Estimated by a model fitted to DFT

hexagonal Dy(0001) with a hexagonal Hf₂S(0001) overlayer; surrogate r²SCAN+rVV10; work of separation 3.18 J m-2
P4mm BaTiO3(100) on P63/mmc MnTe(10-10); surrogate r²SCAN+rVV10; work of separation 0.53 J m-2
trigonal BaMg₂Sb₂(101̄1) with a tetragonal SnO₂(100) overlayer; surrogate r²SCAN+rVV10; work of separation 0.97 J m-2
β-Mg₂V₂O₇(001) with a monoclinic YTaO₄(010) overlayer; surrogate r²SCAN+rVV10; work of separation 1.85 J m-2
tetragonal SrAu₂O₄(110) with a γ′-Cu₃Al(100) overlayer; surrogate r²SCAN+rVV10 (remark: this method failed a lab check: work of separation); work of separation 3.57 J m-2
orthorhombic MgSiN₂(010) with a tetragonal NbAs(001) overlayer; surrogate r²SCAN+rVV10 (remark: this method failed a lab check: work of separation); work of separation 2.7 J m-2
Pm-3m LaZn(110) on Pm-3m SrTiO3(100); surrogate r²SCAN+rVV10 (remark: this method failed a lab check: work of separation); work of separation 2.33 J m-2
orthorhombic ScGe₂(010) with a trigonal Sc₂C(0001) overlayer; surrogate r²SCAN+rVV10; work of separation 3.35 J m-2
tetragonal Cu₂ZnSiTe₄(001) with a hexagonal MoTe₂(0001) overlayer; surrogate r²SCAN+rVV10; work of separation 0.36 J m-2
F-43m BeTe(100) on Fd-3m C(100); surrogate r²SCAN+rVV10; work of separation 2.76 J m-2
tetragonal SrS₂(001) with a tetragonal AgLaOS(001) overlayer; surrogate r²SCAN+rVV10; work of separation 1.12 J m-2
I4/m Nb5Te4(100) on R-3c Ni3C(01-12); surrogate r²SCAN+rVV10; work of separation 1.91 J m-2
Pnma CaH2(100) on Pnma Ca2GeO4(100); surrogate r²SCAN+rVV10; work of separation 0.75 J m-2
cubic Sr₃SnO(110) with an AlB2-type ThNi₂(0001) overlayer; surrogate r²SCAN+rVV10; work of separation 1.9 J m-2
monoclinic Nb₂O₅(100) with a rhombohedral RhF₃(011̄2) overlayer; surrogate r²SCAN+rVV10; work of separation 1.39 J m-2
I41/amd Sn(110) on Pm-3m ScPd3(100); surrogate r²SCAN+rVV10; work of separation 2.92 J m-2
orthorhombic Si₂N₂O(110) with a CsCl-type ThTe(110) overlayer; surrogate r²SCAN+rVV10 (remark: this method failed a lab check: work of separation); work of separation 2.12 J m-2
rhombohedral RbLaO₂(0001) with a hexagonal Ti(0001) overlayer; surrogate r²SCAN+rVV10 (remark: this method failed a lab check: work of separation); work of separation 0.38 J m-2
P63/mmc Be(10-10) on I4/mmm MoSi2(101); surrogate r²SCAN+rVV10; work of separation 2.83 J m-2
zircon-type YVO₄(100) with a cubic CdTe(110) overlayer; surrogate r²SCAN+rVV10; work of separation 0.53 J m-2
tetragonal AgGaS₂(101) with a cubic MgAl₂O₄(100) overlayer; surrogate r²SCAN+rVV10; work of separation 1.72 J m-2
cubic Ar(110) with a cubic LuPd(110) overlayer; surrogate r²SCAN+rVV10 (remark: this method failed a lab check: work of separation); work of separation 0.12 J m-2
cubic LaSn₃(111) with a hcp Tl(0001) overlayer; surrogate r²SCAN+rVV10; work of separation 1.02 J m-2
rhombohedral CaMgC₂O₆(101̄4) with a CsCl-type YbIn(111) overlayer; surrogate r²SCAN+rVV10 (remark: this method failed a lab check: work of separation); work of separation 0.74 J m-2